Approximate values from a learned model for real and hypothetical materials (not simulated directly):

At the ML-r2SCAN level, Na2ZnCl2F2 (C2/m) shows an estimated band-gap energy of 5.1 eV.

According to ML-r2SCAN, Sr9TbMg2Pd6 (Cmmm) (remark: without LO-TO splitting) has a highest optical phonon frequency at Γ of 194 1/cm.

According to ML-r2SCAN+rVV10, non-crystalline (La2O3)0.46(Nb2O5)0.41(B2O3)0.13 (remark: a learned potential made the glass) has a mass density of 5.3 g/cm³.

According to ML-r2SCAN+rVV10 with HSE06 band edges, a Rh(111)/LaGaO3(100) stack has an electron Schottky barrier of 2.4 eV.

According to ML-r2SCAN+rVV10 with HSE06 band edges, Li incorporated on the Mg sublattice in YMgAlSe4 (Imma) (remark: further charges may be stable) has a (0/1-) charge transition level above the VBM of 0.3 eV.

At the ML-r2SCAN+rVV10 level, Fr2Cs2MgZrS5 (Cmcm) shows an effective mass of a hole (m*_h) of 2.0 m0.

According to ML-r2SCAN+rVV10, a Sr(001)/CuAlO2(01−12) stack (remark: this method failed a lab check) has an interfacial cleavage energy of 1.2 J/m2.

According to ML-r2SCAN, Tl3Ta on amorphous Al2O3 with 4.5 O/nm² between them (remark: a learned potential made the glass) has an unrelaxed W_sep of 1.8 J/m2.